Estimates, from a fitted model

For each compound: ML-estimated hardness [gigapascals]; ML-estimated Debye temperature Θ_D [K]
Dy₀.₇Sr₀.₃ = 0.67 148
Mg₃S₂ = 2.28 451
silver(I) phosphide = 1.87 203
Ca2Dy6Zn2Cd3Si8 = 5.6 344
N₆TeO₁₂ = 1.34 215
Mn5N2 = 9.2 482
Nb₂GeO₇ = 8.5 455
Ge₃NiCo₂ = 6.3 390
Al1.02Fe0.1668Mo0.6672Cu0.146 = 7.1 523
CrPtNi = 2.90 376
ErRh₂Ga₂ = 4.65 246
CaNi₂Sn₂ (I4/mmm) = 3.57 242
CoFeSnPd = 3.35 282
Y₂Pd₂Se₇ = 2.71 226
Ga17Pt10 = 5.7 249
NdAsS = 3.28 323
MgP₂Zn₂ = 3.65 388
V₁₇As₃₁ = 6.5 494
ScRh₃B₀.₄₆C₀.₅₄ = 8.0 398
V3C = 11.9 592
SrRh₂O₄ = 9.9 419
Mg₂YbAs₂ = 5.2 309
LiTlS₀.₀₅O₀.₉₅ = 1.36 172
Ba0.06Sr0.94CO3 = 2.77 400